Approximate values: calculated results with some random noise added.

The (−2/−3) triple acceptor level below the conduction band for the v_Ga defect in CuAu-I ordered As2GaIn (#115, an ordered alloy) (remark: v_Ga can rearrange into a lower defect), according to approximate HSE06, is -0.24 eV.
For the binding energy (Fermi level at the conduction band minimum, energy cost of separating the pair) for Ti_Al-Y_Al in 2H-aluminum nitride, the approximate HSE06 value is about 0.3 eV.
Approximate r2SCAN with HSE06 band edges puts the p-type Schottky barrier for the LaNi3/α-Ga2O3 (0001) metal-semiconductor junction (remark: this method failed its lab check) at about 4.42 eV.
Approximate HSE06 energy of an interstitial in bulk Si relative to the main interface site for interstitial O at the Ge/Si(001) interface (1.69×10¹⁴ per cm²) (remark: a nearly equal site gives another shift): about 0.1 eV.
The table lists the approximate r2SCAN (0/−1) acceptor level above the valence band for As on Si's site next to a vacancy of O in α-quartz SiO2 (P3221) as 4.5 eV.
If approximate r2SCAN is used for In migration by the interstitial mechanism in YOF (R-3m, rhombohedral, charge +1), the resulting energy barrier for migration within the (0 0 1) plane is 1.20 eV.
For the ΔE_seg (bulk Si → interface) for F_i at the Si0.75Ge0.25/Si(001) heterointerface (1.69×10¹⁴ per cm²) (remark: the alloy is an ordered stand-in), the approximate r2SCAN value is about -0.12 eV.
Question: For Ge_Si-v_Si in 4H-silicon carbide (remark: Ge_Si–v_Si(-4) may not be converged; Ge_Si–v_Si can rearrange into a lower defect; at or just beyond a band edge in HSE06), what is the (−3/−4) transition level above the valence band in approximate HSE06? Answer: about 3.3 eV.
Approximate r2SCAN predicts the band offset shift (GaP − Si) for GaP on Si(001) with Ge incorporated on Si sites at the interface (0.84×10¹⁴ per cm²) to be 0.0 eV.
We consider the F_O defect in theta-aluminum oxide, for which the approximate HSE06 metastable (0/−1) acceptor level below the conduction band is 0.86 eV.
